A fitted model's guesses for known or invented materials:

Crystal; Space group; Case; Theory; Remark; Transition level ε(+/0) measured from the VBM [eV]
Mg8N12NbTa3; P1; aluminum on the magnesium site (Al_Mg); ML-DFT-HSE06; further charges may be stable; 2.16
Cs2Ni3S4; P63/mmc; hydrogen interstitial defect (H_i); ML-DFT-HSE06; further charges may be stable; 0.72
KLi4NbO5; P-1; molybdenum on the niobium site (Mo_Nb); ML-r²SCAN with HSE06 band edges; further charges may be stable; 3.56
TiSn3O8; Immm; interstitial H; ML-DFT-HSE06; further charges may be stable; 3.08
B3Ca4KO9; Ama2; nitrogen on the oxygen site (N_O); ML-r²SCAN with HSE06 band edges; further charges may be stable; 0.56
B3O6Y; Ibam; zirconium on the yttrium site (Zr_Y); ML-DFT-HSE06; further charges may be stable; 4.44
InAl3N4; Cm; Sn on N's site; ML-r²SCAN with HSE06 band edges; further charges may be stable; 1.98
Ba2InRuO6; Fm-3m; O vacancy; ML-DFT-HSE06; further charges may be stable; 1.86